Q: What does ML-r2SCAN give for Al8In2Se7S7 in Pmn2_1, No. 31?
A: The effective hole mass is 6.7 m_0.

Task: estimate the ML-r²SCAN+rVV10 result for SrAgBiSe3 in P2_1/m, No. 11.
Answer: effective hole mass 1.10 m_0

Q: What does ML-r²SCAN+U give for Ra3Mn3V2Mo4O24 in I4/mmm?
A: The effective hole mass is 8.6 m_0.

Q: What does ML-r²SCAN+U give for LaCrTaO6 in P-31c, No. 163?
A: The effective hole mass is 4.3 m_0.

Q: What does ML-r²SCAN+rVV10 give for Na4PbSi2S6 in C2, No. 5?
A: The effective hole mass is 1.21 m_0.

Q: What does ML-r2SCAN give for Tl3NpCl4(ClH)2·2H2O in P2_1/c, No. 14?
A: The effective hole mass is 28.0 m_0.

Q: What does ML-r2SCAN give for SrScSi3O8(OH) in P6_3mc, No. 186?
A: The effective hole mass is 3.8 m_0.

Q: What does ML-r2SCAN give for NaAl9O14 in P2_1/c, No. 14?
A: The effective hole mass is 7.4 m_0.

Q: What does ML-r2SCAN give for Mg15PtHf16N32 in P-4m2, No. 115?
A: The effective hole mass is 1.30 m_0.

Task: estimate the ML-r²SCAN+rVV10 result for Na2Al2SeS3 in C2.
Answer: effective hole mass 1.67 m_0

Task: estimate the ML-r2SCAN result for Ba2YAl5B2O14 in R32, No. 155.
Answer: effective hole mass 7.6 m_0

Q: What does ML-r2SCAN give for LiNd2AgO2S2 in P-4m2, No. 115?
A: The effective hole mass is 0.97 m_0.

Q: What does ML-r²SCAN+rVV10 give for Ba2MnTe3 in Pnma, No. 62?
A: The effective hole mass is 1.93 m_0.

Q: What does ML-r²SCAN+rVV10 give for Ac4N2Te2S in P-3c1?
A: The effective hole mass is 0.80 m_0.

Q: What does ML-r2SCAN give for FrBaInH6 in P3m1?
A: The effective hole mass is 1.16 m_0.

Q: What does ML-r2SCAN give for BaBiF5 in C2/c, No. 15?
A: The effective hole mass is 2.46 m_0.

Task: estimate the ML-r²SCAN+rVV10 result for La3AsSe6 in Cmc2_1, No. 36.
Answer: effective hole mass 1.61 m_0

Q: What does ML-r²SCAN+rVV10 give for C2PN3Cl4 in Cmcm, No. 63?
A: The effective hole mass is 6.1 m_0.

Q: What does ML-r2SCAN give for Ca6Pb2NF in Fm-3m, No. 225?
A: The effective hole mass is 0.138 m_0.

Q: What does ML-r2SCAN give for Ca3Al2ZnGa2O10 in P-1, No. 2?
A: The effective hole mass is 3.5 m_0.

Q: What does ML-r2SCAN give for Ba2SrO3 in Immm, No. 71?
A: The effective hole mass is 1.08 m_0.

Q: What does ML-r2SCAN give for Ca2AlBHN11 in P4/nmm?
A: The effective hole mass is 2.93 m_0.

Task: estimate the ML-r2SCAN result for Hf14ZrTcO32 in P1, No. 1.
Answer: effective hole mass 13.4 m_0

Task: estimate the ML-r2SCAN result for NaBiS2 in Fd-3m, No. 227.
Answer: effective hole mass 1.37 m_0